Estimates, from a fitted model

Each compound, then its ML-estimated energy gap [eV]
CuGeS3: 2.0
TlZnN₀.₀₅P₂.₉₅O₉: 5.5
CdSe₀.₉₈Ca₀.₀₂: 1.8
Sr₁.₉Ba₀.₁CdTeO₆: 3.9
LaCrN₀.₆O₂.₄ (Pnma, orthorhombic): 1.7
ZnIn₂Se₃.₃₁Te₀.₆₉: 1.7
Ba₂S₃O₈ (C2/c, monoclinic): 5.5
Tl₀.₉₉Bi₀.₀₁PSeO₆ (Fddd, orthorhombic): 4.0
CuGeN2: 1.4
Cd0.32Ca0.68O: 4.1
Li₀.₄₁Zn₀.₅₉Ge₁.₈Ga₀.₂N₃: 3.3
BaLu2S3.2Se0.8: 2.7
PS₃: 2.9
ZnCaSe₄Si: 3.1
BiEuP₂O₈ (I4₁/amd, tetragonal): 2.9
Y₂S₂.₉₄Se₀.₀₆: 2.9